According to ML-DFT-r2SCAN, La7O3N4 (R3, rhombohedral) has a G-modulus of 66 GPa.

According to ML-r²SCAN+rVV10, the purple plague (111)/1L MoSSe (Se side down) contact has an unrelaxed W_sep of 0.58 J m-2.

According to ML-DFT-r2SCAN, Ba3PdAl10O20 (C2/m, monoclinic) has an E_form of -3.09 eV per atom.

According to ML-HSE06 with spin–orbit coupling, the InxGa1−xAs (x = 0.375)/Al0.5625Ga0.4375As0.6875P0.3125 heterojunction (substrate: InP(001)) (remark: this method failed a lab check) has a valence band offset of In0.375Ga0.625As with respect to Al0.5625Ga0.4375As0.6875P0.3125 of 0.24 eV.

At the ML-r²SCAN+rVV10 level, a-Al0.5Hf0.4La0.1O1.07N0.42 (remark: a learned potential made the glass) shows a Young's modulus (Y) of 147 GPa.

According to ML-DFT-r2SCAN, CaHf3In2Ir3 (Pmmm, orthorhombic) has a predicted band gap of 0.00 eV.

According to ML-r²SCAN+rVV10, SrAl2S4 (P-6) (at 300 K) has an isotopically pure lattice thermal conductivity of 2.82 W/(m·K).

According to ML-HSE06 with spin–orbit coupling, GaAs0.8125Sb0.1875/Al0.25Ga0.75P on Al0.875Ga0.125P(001) (remark: this method failed a lab check) has a valence band offset of GaAs0.8125Sb0.1875 with respect to Al0.25Ga0.75P of 1.18 eV.

At the ML-DFT-r2SCAN level, a-Si0.91Ta0.09O1.11N0.62 (remark: a learned potential made the glass) shows a predicted energy gap including band tails of 2.48 eV.

According to ML-r²SCAN+rVV10, a (110)-oriented K2HgSe surface (Fm-3m, cubic) has a specific surface energy of 0.35 J m-2.

At the ML-r²SCAN+rVV10 level, scandium chloride (0001) on molybdenum diselenide (0001) (remark: this method failed a lab check) shows a work of separation per unit area of 0.22 J m-2.

According to an ML model of a dielectric-dependent hybrid with spin–orbit coupling, the KTaxNb1−xO3 (x = 0.25)/BaSnxGe1−xO3 (x = 0.25) heterojunction (substrate: SrZr0.75Sn0.25O3(001)) (remark: this method failed a lab check) has a valence band offset of KTa0.25Nb0.75O3 with respect to BaSn0.25Ge0.75O3 of -0.01 eV.